Rough figures, taken from calculations and perturbed at random

HfO2 (hafnium oxide) [Pca21], H interstitial defect next to Ta on the Hf site (H_i–Ta_Hf) by approximate HSE06 hybrid DFT (remark: some electrons of Ta_Hf–H_i(-5) may be the host's own; some electrons of Ta_Hf–H_i(-6) may be the host's own; Ta_Hf–H_i(-6) may not be converged) => transition level above valence band (-5/-6) 5.91 eV
4H-silicon carbide [P63mc], N interstitial defect next to P on the Si site (N_i–P_Si) by approximate HSE06 hybrid DFT => transition level above valence band (+1/0) 1.49 eV
hexagonal gallium nitride, Ga-site vacancy next to Ca on the Ga site (VGa–CaGa) by approximate HSE06 hybrid DFT (remark: Ca_Ga–v_Ga(+1) can rearrange into a lower defect; the host may rearrange around Ca_Ga–v_Ga(+1); the host may rearrange around Ca_Ga–v_Ga(0); Ca_Ga–v_Ga can rearrange into a lower defect) => transition level above valence band (+1/0) 1.01 eV
monoclinic zirconia, Ti on the Zr site next to C on the O site (TiZr–CO) by approximate HSE06 hybrid DFT => transition level above valence band (+2/-2) 2.88 eV